These calculated values have been blurred a little, so none is exact.

Within approximate HSE, the (1+/2+) level relative to the valence band maximum for La incorporated on the Hf sublattice in ferroelectric orthorhombic HfO2 (remark: the host may rearrange around La_Hf(+1); the host may rearrange around La_Hf(+2)) comes to about 0.8 eV.
Note that the approximate HSE (1-/0) level relative to the valence band maximum for N on O's site next to N on O's site in alpha-quartz SiO2 (P3221) (remark: the host may rearrange around N_O–N_O(0); N_O–N_O(0) may not be converged) is about 4.7 eV.
The approximate HSE (1-/0) level relative to the valence band maximum for Ti incorporated on the Al sublattice paired with Zn incorporated on the Al sublattice in wurtzite AlN (P6_3mc) is 4.0 eV.
The approximate r²SCAN prediction for the (1-/0) level relative to the valence band maximum of Al on Zr's site next to W on Hf's site in HfZrO4 (Pc, an ordered alloy) is about 2.9 eV.
Next is C incorporated on the N sublattice paired with a N-on-O antisite defect in sinoite (Si2N2O), where approximate r²SCAN puts the (1-/0) level relative to the valence band maximum at 2.14 eV.
For a vacancy on the N sublattice paired with a H interstitial in wurtzite AlN (remark: at or just beyond a band edge in HSE06), approximate r²SCAN gives the (3-/2-) level relative to the valence band maximum as 5.86 eV.
In the approximate r²SCAN description of Be incorporated on the Al sublattice paired with Zn incorporated on the Al sublattice in wurtzite AlN, the (1-/0) level relative to the valence band maximum is 0.22 eV.
